At the ML-r2SCAN with HSE06 band edges level, a Li interstitial (Li_i) in PbUO4 (lead uranium oxide) (Pbcm) (remark: further charges may be stable) shows an E(1+/0) - E_VBM of 2.07 eV.